# Predictions of a model fitted to DFT for real and hypothetical materials (not first-principles results)

ML-HSE06+SOC gives the Al0.625Ga0.375As0.8125P0.1875/InP heterojunction, strained to GaAs (001) (remark: this method failed a lab check) a conduction-band offset (second layer minus the first layer) of -0.40 eV.
ML-r2SCAN+rVV10 predicts that melt-quenched amorphous Si–La–O–N (19.8 at.% Si, 19 at.% La, 47.8 at.% O and 13.5 at.% N) (remark: a learned potential made the glass) has an elastic modulus of 88 GPa.
ML-r2SCAN gives monoclinic lanthanum hafnium niobium nitride (LaHfNbN3) (P21/m) a K0 of 209 GPa.
ML-r2SCAN gives monoclinic strontium plutonium osmium oxide (Sr2PuOsO6) (P21/c) a hole effective mass mh* of 2.21 m₀.
ML-r2SCAN gives melt-quenched amorphous Ta–Si–O (16 at.% Ta, 14.7 at.% Si and 69.3 at.% O) (remark: a learned potential made the glass) an energy of formation of -2.93 eV atom⁻¹.
ML-r2SCAN+rVV10 predicts that melt-quenched amorphous Al–Hf–Si–O (17.8 at.% Al, 10.5 at.% Hf, 8 at.% Si and 63.7 at.% O) (remark: a learned potential made the glass) has an elastic modulus of 127 GPa.
ML-r2SCAN predicts that orthorhombic intermetallic Sc3In6Ag3Pt4 (Cmcm) has a bulk resistivity at room temperature of 29.8 μΩ-cm.
ML-r2SCAN+rVV10 with HSE06 band edges gives the Ir(001)/Ti-ended orthorhombic perovskite-type CaTiO3(010) interface an n-type Schottky barrier of 0.92 eV.
ML-r2SCAN+rVV10 predicts that a Ta2O5(100)/rhombohedral LaAlO3(0001) stack, coincidence cell 3 (remark: this method failed a lab check) has a work of separation W_sep of 1.50 J m-2.
ML-r2SCAN with HSE06 band edges predicts that a K_i center in NaCl-type HK (remark: further charges may be stable) has a trap level Et − Ev (+/0) of 4.31 eV.
ML-r2SCAN+rVV10 gives melt-quenched amorphous Zr–Ta–O (28 at.% Zr, 4.6 at.% Ta and 67.4 at.% O) (remark: a learned potential made the glass) a formation energy E_f of -3.57 eV atom⁻¹.
ML-r2SCAN gives the (011) surface of W3B4 (Immm) a surface energy of 2.51 J m-2.
ML-r2SCAN predicts that a (121)-oriented surface of orthorhombic sodium iron nitride (Na3FeN2) (Ibam) has an ionization potential of 1.80 eV.
ML-r2SCAN gives a V_Ta^× center in tetragonal intermetallic TaTi7Al6Ga2 (I-4m2) (Ta-rich) an E_f of 2.06 eV.
ML-r2SCAN predicts that amorphous SiO2/HfO2 with an oxide layer of 75% Sc and 25% Tm (remark: a learned potential made the glass; this method failed a lab check; the HfO2 is largely crystalline) has a ΔVth of -0.147 V.
ML-r2SCAN predicts that orthorhombic Am10N12Np5O8 (Pbam) has a K0 of 141 GPa.
ML-r2SCAN+rVV10 gives melt-quenched amorphous Si–Al–Ge–O (22.1 at.% Si, 10.2 at.% Al, 2.8 at.% Ge and 65 at.% O) (remark: a learned potential made the glass) a dens. of 2.50 g/cm³.
ML-r2SCAN gives melt-quenched amorphous Te–Nb–Zr–O (16.2 at.% Te, 12.8 at.% Nb, 2.2 at.% Zr and 68.8 at.% O) (remark: a learned potential made the glass) a static relative permittivity of 24.3.
ML-r2SCAN+U+rVV10 gives the (001) surface of ZnSmCoWO6 (P21) (remark: 4f levels left out) an ionization potential of 4.74 eV.
ML-r2SCAN gives monoclinic calcium cadmium fluoride (CaCd3F8) (Cm) an ε∞ of 2.44.
ML-r2SCAN gives crystalline MnPt on amorphous Al2O3 (remark: a learned potential made the glass) an unrelaxed W_sep of 1.76 J m-2.
ML-r2SCAN gives La2Rh4AlSb3 (Pmm2) an estimated band gap of 0.00 eV.
ML-HSE06, on the structure from r2SCAN gives triclinic As2CrKO7 (P-1) an ε∞ of 3.05.
ML-HSE06 predicts that monoclinic CoCu6In4LaO24Rh4 (P2/m) has an estimated band gap of 0.35 eV.